Machine-learning estimates, not calculations

Pnma SrCaSi(001) on R-3m Ba2NF(10-14) by ML-predicted r2SCAN+rVV10 -> W<sub>sep</sub> 0.77 J m-2
Nb<sub>21</sub>S<sub>8</sub>(100) deposited on AgCd<sub>2</sub>GaS<sub>4</sub>(010) by ML-predicted r2SCAN+rVV10 (remark: this method failed a lab check: work of separation) -> W<sub>sep</sub> 1.94 J m-2
PrOI(001) deposited on CaHCl(001) by ML-predicted r2SCAN+rVV10 -> W<sub>sep</sub> 0.16 J m-2
SrPd<sub>2</sub>(111) deposited on Sm(0001) by ML-predicted r2SCAN+rVV10 -> W<sub>sep</sub> 2.1 J m-2
Pnma Co2Si(101) on P312 SrGeTeO6(11-22) by ML-predicted r2SCAN+rVV10 (remark: this method failed a lab check: work of separation) -> W<sub>sep</sub> 1.94 J m-2
WN(10-12) deposited on CaWO<sub>4</sub>(001) by ML-predicted r2SCAN+rVV10 (remark: this method failed a lab check: work of separation) -> W<sub>sep</sub> 1.66 J m-2
MgF<sub>2</sub>(110) deposited on SrZnF<sub>4</sub>(101) by ML-predicted r2SCAN+rVV10 -> W<sub>sep</sub> 0.97 J m-2
Mg(10-10) deposited on Mo<sub>3</sub>Ge(111) by ML-predicted r2SCAN+rVV10 -> W<sub>sep</sub> 2.63 J m-2
SmRh(100) deposited on V<sub>3</sub>Ge(110) by ML-predicted r2SCAN+rVV10 -> W<sub>sep</sub> 5.06 J m-2
Ti<sub>2</sub>GaC(0001) deposited on cubic ZnS(100) by ML-predicted r2SCAN+rVV10 (remark: this method failed a lab check: work of separation) -> W<sub>sep</sub> 3.02 J m-2
Ta<sub>2</sub>Se<sub>3</sub>(10-1) deposited on Ba<sub>3</sub>P<sub>14</sub>(010) by ML-predicted r2SCAN+rVV10 (remark: this method failed a lab check: work of separation) -> W<sub>sep</sub> 0.57 J m-2
K(110) on PtCoO2(01−12) (delafossite structure) by ML-predicted r2SCAN+rVV10 (remark: this method has passed no lab check, and failed one on pairs that react) -> W<sub>sep</sub> 1.22 J m-2
LaCu<sub>2</sub>(10-11) deposited on TiGa<sub>3</sub>(001) by ML-predicted r2SCAN+rVV10 -> W<sub>sep</sub> 2.42 J m-2
Ti<sub>3</sub>B<sub>4</sub>(001) deposited on BaZnOS(110) by ML-predicted r2SCAN+rVV10 (remark: this method failed a lab check: work of separation) -> W<sub>sep</sub> 2.83 J m-2
TbMg(100) deposited on TbZn(100) by ML-predicted r2SCAN+rVV10 -> W<sub>sep</sub> 2.37 J m-2
cubic TaN(100) deposited on cubic C(111) by ML-predicted r2SCAN+rVV10 (remark: this method failed a lab check: work of separation) -> W<sub>sep</sub> 5.25 J m-2